Approximate values from a learned model for materials that may not exist (not first-principles results):

Q: What does ML-DFT-r2SCAN give for Sr2SbN3 in Imm2?
A: The ΔHf is -0.51 eV/atom.

Task: estimate the ML-rev-vdW-DF2 result for ISn in I23, cubic.
Answer: ΔHf -0.27 eV/atom

Task: estimate the ML-DFT-r2SCAN result for NiCuCr4O8 in Pnma.
Answer: ΔHf -2.01 eV/atom

Task: estimate the ML-DFT-r2SCAN result for Ca3Zn4 in Immm.
Answer: ΔHf -0.25 eV/atom

Task: estimate the ML-r2SCAN+rVV10 result for CdLaP₂ in P2₁/m, monoclinic.
Answer: ΔHf -0.94 eV/atom

Q: What does ML-DFT-r2SCAN give for Cu₂Co₃Ge in C2/m, monoclinic?
A: The ΔHf is 0.05 eV/atom.

Q: What does ML-DFT-HSE06 give for MnAg₂SiZnS₃ in Cm, monoclinic?
A: The ΔHf is -0.52 eV/atom.

Q: What does ML-DFT-r2SCAN give for Al₁₆Mg₇Si₇O₄₅ in R3m, rhombohedral?
A: The ΔHf is -3.18 eV/atom.